Estimates, from a fitted model

Columns: ML-estimated band gap [electron volts]; ML-estimated bulk modulus [GPa]
Bi2Te1.96Se1.04 = 0.25 38.9
K1.9H0.1La2Ti3O10 = 3.4 114
Si0.8Ge0.2Se2 = 2.3 21.4
Pb2.2Ge0.8O4 (Pbam) = 3.0 39.4
As2Cu = 1.0 83
Mg2In2Te2S3 = 2.3 37.0
BiInS3 = 1.4 43.7
K0.9Rb0.1Bi3Se5 = 0.53 32.1
BCl2RbS3Zn2 = 4.9 19.4
Ba2S2SiTe2 = 2.4 31.9
Ga0.85Al0.15P (F-43m) = 2.3 87
Ta2MoSeO5 = 0.8 133
Cu1.379Ag0.591Zn0.98Ge0.09Si0.93Se4 = 2.0 68
Sm0.9Dy0.1Zn3P3 = 0.63 74
CsMoO6Ta = 3.3 70
CsLiS = 3.7 23.0
Ba3InP3 = 1.1 37.7
Al2ZnS0.32Te3.68 = 2.4 39.1
Al2Se0.2Te2.8 = 2.0 28.2
As1.2P0.8PdO6 (P-31m) = 2.2 105
Bi2Te2.9Se0.1 = 0.19 35.1
EuSi6As9 = 1.0 51
CuErFeO5Sr = 1.5 120
CrEu2O6V = 1.1 181